Properties predicted by machine learning.

Task: estimate the ML-r²SCAN+rVV10 shifted to the HSE06 gap result for orthorhombic ReGa2Si2Te5S4 (I222).
Answer: static index of refraction (electronic only) 2.90

Task: estimate the ML-r²SCAN shifted to the HSE06 gap result for orthorhombic In3TbBaO7 (Cmm2).
Answer: static index of refraction (electronic only) 1.94

Q: What does ML-r²SCAN shifted to the HSE06 gap with spin–orbit coupling give for tetragonal Bi2O2ICl (P4mm)?
A: The static index of refraction (electronic only) is 2.62.

Task: estimate the ML-r²SCAN+U shifted to the HSE06 gap result for triclinic Zn7Ba6F26 (P1).
Answer: static index of refraction (electronic only) 1.541

Task: estimate the ML-r²SCAN+rVV10 shifted to the HSE06 gap result for K2HfBr4I2 (C2/m).
Answer: static index of refraction (electronic only) 1.94

Q: What does ML-r²SCAN shifted to the HSE06 gap give for cubic Mg3ZnTe4 (P-43m)?
A: The static index of refraction (electronic only) is 2.36.

Task: estimate the ML-r²SCAN shifted to the HSE06 gap result for GdDySO2 (I4/mmm).
Answer: static index of refraction (electronic only) 2.20

Q: What does ML-r²SCAN+rVV10 shifted to the HSE06 gap give for triclinic Cu3As2H3C3SO15 (P1)?
A: The static index of refraction (electronic only) is 1.77.